Please note that all values here are machine-learned estimates of the indicated method's results, not actual calculations or measurements. Some random noise has been added.

Evaluating the pairing energy (isolated neutral defects minus neutral pair, positive if bound) for a single Fe interstitial and substitutional Mg on the Sn site on neighbouring sites in SnO2 (P42/mnm) with ML-HSE06 gives 4.1 eV.
Entry for a defect pair in CdTe with a single Cr interstitial next to In occupying one Cd site (remark: all defects neutral): ML-HSE06 defect-defect binding energy = about 0.9 eV.
When a pair of adjacent defects in litharge-type SnO comprising the S interstitial and an interstitial B atom (remark: all defects neutral) is treated with ML-HSE06, the defect-defect binding energy is 0.5 eV.
Using ML-HSE06, we find that the neutral-pair binding energy for the 1NN complex of Cd at a site normally held by Hf with a single Si atom replacing O in HfZrO4 (Pc) is 3.4 eV.
The entry for the nearest-neighbour pair of a single P atom replacing O and an interstitial Ru atom in rutile SnO2 records the ML-HSE06 complex binding energy (sum of the two neutral formation energies minus that of the neutral pair) as 2.5 eV.
Note that the ML-HSE06 binding energy (separated minus paired, all defects neutral) for interstitial Hf in the first coordination shell of Si at a site normally held by O in wurtzite ZnO is 2.75 eV.
